Estimated by a model fitted to DFT

{"compound": "In(101) on Ir2Si(100)", "method": "surrogate r2SCAN+rVV10", "work of separation (WoS) [J m⁻²]": 3.3}
{"compound": "MnAs(10-11) on hexagonal La(0001)", "method": "surrogate r2SCAN+rVV10", "work of separation (WoS) [J m⁻²]": 2.7}
{"compound": "P63/mmc Ti(10-11) on P21/c Ba2TiO4(010)", "method": "surrogate r2SCAN+rVV10", "remark": "this method failed a lab check: work of separation", "work of separation (WoS) [J m⁻²]": 1.1}
{"compound": "cubic PbTiO3(100) on PbClF(001)", "method": "surrogate r2SCAN+rVV10", "work of separation (WoS) [J m⁻²]": 0.8}
{"compound": "HfSi(210) on BaTiF6(10-10)", "method": "surrogate r2SCAN+rVV10", "remark": "this method failed a lab check: work of separation", "work of separation (WoS) [J m⁻²]": 0.7}
{"compound": "PtSn(10-11) on cubic CdSe(100)", "method": "surrogate r2SCAN+rVV10", "remark": "this method failed a lab check: work of separation", "work of separation (WoS) [J m⁻²]": 1.2}
{"compound": "KTbS2(10-14) on Li2Se(110)", "method": "surrogate r2SCAN+rVV10", "work of separation (WoS) [J m⁻²]": 0.5}
{"compound": "HoHg(110) on trigonal La2O3(0001)", "method": "surrogate r2SCAN+rVV10", "remark": "this method failed a lab check: work of separation", "work of separation (WoS) [J m⁻²]": 1.4}
{"compound": "Ta2Ni(110) on Nb3B2(110)", "method": "surrogate r2SCAN+rVV10", "work of separation (WoS) [J m⁻²]": 5.5}
{"compound": "Ce(001)/Al2O3(01−12) (corundum type)", "method": "surrogate r2SCAN+rVV10", "remark": "this method failed a lab check: a work of adhesion's change between two substrates", "interfacial cleavage energy [J m⁻²]": 1.8}
{"compound": "Pna21 MgGeN2(100) on I4/mmm Na2HgO2(001)", "method": "surrogate r2SCAN+rVV10", "work of separation (WoS) [J m⁻²]": 0.9}
{"compound": "Pm-3m MgPd(100) on I-42d AgAlTe2(110)", "method": "surrogate r2SCAN+rVV10", "remark": "this method failed a lab check: work of separation", "work of separation (WoS) [J m⁻²]": 1.7}
{"compound": "Sr(0001) on PdGe(011)", "method": "surrogate r2SCAN+rVV10", "work of separation (WoS) [J m⁻²]": 2.2}
{"compound": "LaGa2(0001) on 4H SiC(11-20)", "method": "surrogate r2SCAN+rVV10", "remark": "this method failed a lab check: work of separation", "work of separation (WoS) [J m⁻²]": 2.8}
{"compound": "CuAl(10-1) on ZnPdF6(0001)", "method": "surrogate r2SCAN+rVV10", "remark": "this method failed a lab check: work of separation", "work of separation (WoS) [J m⁻²]": 5.3}
{"compound": "Pt(110) on Pd(100)", "method": "surrogate r2SCAN+rVV10", "work of separation (WoS) [J m⁻²]": 3.6}